# Neural-network predictions for materials that may not exist

Task: estimate the ML-HSE06 result for C9H11ClCuN6 [Pmn21].
Answer: estimated bandgap energy 3.6 eV

Task: estimate the ML-HSE06 result for Ba2SrIrO6 [C2/m].
Answer: estimated bandgap energy 1.9 eV

Q: What does ML-r2SCAN+rVV10 give for Si32.6Ti6.2O28.1N33 glass (remark: a learned potential made the glass)?
A: The density (d) is 2.9 g cm⁻³.

Task: estimate the ML-r2SCAN+rVV10 with HSE06 band edges result for monolayer Bi2Te3 on a Mo (111) electrode (remark: this method failed a lab check).
Answer: electron Schottky barrier -0.7 eV